bilayer TaNiTe5 / ML-r2SCAN+rVV10 (remark: this method failed a lab check) / work of separation: 0.347 J/m²
bilayer of TcGeTe / ML-r2SCAN+rVV10 (remark: this method failed a lab check) / work of separation: 0.399 J/m²
bilayer GaSnTe / ML-r2SCAN+rVV10 (remark: this method failed a lab check) / work of separation: 0.243 J/m²
bilayer FeTiCl4 / ML-r2SCAN+rVV10 (remark: this method failed a lab check) / work of separation: 0.201 J/m²
bilayer Nb2SiTe4 / ML-r2SCAN+rVV10 (remark: this method failed a lab check) / work of separation: 0.327 J/m²
bilayer of HfAsTe₄ / ML-r2SCAN+rVV10 (remark: this method failed a lab check) / work of separation: 0.341 J/m²
bilayer of PdSeS / ML-r2SCAN+rVV10 (remark: this method failed a lab check) / work of separation: 0.413 J/m²
bilayer of GeI₂ / ML-r2SCAN+rVV10 (remark: this method failed a lab check) / work of separation: 0.202 J/m²